A fitted model's guesses for real and hypothetical materials:

We ran ML-r2SCAN+D4 on CuO$_9$Sc$_4$V (space group Cm, no. 8) and found that its estimated band gap is 0.77 eV. We ran ML-r2SCAN+rVV10 on a-W–As–Se (17 at.% W, 17 at.% As and 66 at.% Se) (remark: a learned potential made the glass) and found that its density is 5.34 g/cm³. When a neutral vacancy on the zinc sublattice in CSc$_3$Zn$_3$ (space group Fd$\bar{3}$m, no. 227) (Zn-rich) is calculated with ML-DFT (r2SCAN), the defect formation energy is 1.94 eV. When a-SiLaO$_x$ (Si:La = 55:45) is calculated with ML-r2SCAN with HSE06's shift (remark: a learned potential made the glass; this method failed a lab check), the estimated Tauc gap is 6.36 eV. When the interface of β-In$_{0.25}$Ga$_{1.75}$O$_3$ with β-Al$_{0.75}$In$_{0.5}$Ga$_{0.75}$O$_3$, strained to β-Al$_{0.25}$Ga$_{1.75}$O$_3$ (010) is calculated with an ML model of a dielectric-dependent hybrid with spin–orbit coupling (remark: this method failed a lab check), the hole barrier from the first layer into the second is -0.09 eV. When a-Mg–As–Se (27 at.% Mg, 37 at.% As and 36 at.% Se) is calculated with ML-r2SCAN+rVV10 (remark: a learned potential made the glass), the density is 4.17 g/cm³. We ran ML-hybrid DFT (HSE06) on Mg2Al2ZnSe4S2 (space group P3m1) and found that its estimated band gap is 1.97 eV. When the (001) surface of HfZr2N4 (space group Cmcm) is calculated with ML-DFT (r2SCAN), the ionization potential is 5.48 eV. When a-Ti–Te–Se (33 at.% Ti, 16 at.% Te and 51 at.% Se) is calculated with ML-r2SCAN+rVV10 (remark: a learned potential made the glass), the formation energy is -0.92 eV/atom. When Cu(001) bonded to YVO$_4$(110) is calculated with ML-r2SCAN+rVV10 with HSE06 band edges, the electron barrier is 0.32 eV. We ran ML-r2SCAN+rVV10 on Ce$_2$NpS$_6$Tl$_3$ (space group C2/m, no. 12) and found that its energy of formation is -1.64 eV per atom. We ran ML-HSE06 with spin–orbit coupling on the interface of AlAs$_{0.5}$Sb$_{0.5}$ with In$_{0.625}$Ga$_{0.375}$As, strained to InP (001) (remark: this method failed a lab check) and found that its hole barrier from the first layer into the second is -0.07 eV.